Machine-learning estimates, not calculations

orthorhombic SrRuO3 (010)/orthorhombic YGe (111); ML-predicted r²SCAN+rVV10; work of separation (WoS): 3.68 J/m2
F-43m CuCl(100) on I-4 ZnAl2Se4(001); ML-predicted r²SCAN+rVV10; work of separation (WoS): 1.22 J/m2
SiC (111)A [F-43m]/rhombohedral CuGaO2 (01-12); ML-predicted r²SCAN+rVV10; work of separation (WoS): 2.38 J/m2
Pm-3m LuPd(110) on P-3m1 SrZn2P2(10-11); ML-predicted r²SCAN+rVV10 (remark: this method failed a lab check: work of separation); work of separation (WoS): 1.33 J/m2
rhombohedral HgIn (01-12)/tetragonal TiAl (101); ML-predicted r²SCAN+rVV10; work of separation (WoS): 2.07 J/m2
hexagonal MoN (11-20)/orthorhombic LaRh (010); ML-predicted r²SCAN+rVV10; work of separation (WoS): 2.66 J/m2
I4/mcm Fe2B(101) on P21/m TaS3(10-1); ML-predicted r²SCAN+rVV10; work of separation (WoS): 1.45 J/m2
I4/m Nb5Te4(110) on P4/mmm BaNb4O6(100); ML-predicted r²SCAN+rVV10; work of separation (WoS): 1.27 J/m2
hcp Os (0001)/orthorhombic Co2Si (100); ML-predicted r²SCAN+rVV10; work of separation (WoS): 5.08 J/m2
bcc Nb (110)/L10 MnPt (110); ML-predicted r²SCAN+rVV10; work of separation (WoS): 4.34 J/m2
cubic MgAu (110)/rhombohedral MgAl2Se4 (0001); ML-predicted r²SCAN+rVV10 (remark: this method failed a lab check: work of separation); work of separation (WoS): 0.36 J/m2
orthorhombic TiSi (001)/pyrite-type PdSb2 (110); ML-predicted r²SCAN+rVV10; work of separation (WoS): 1.99 J/m2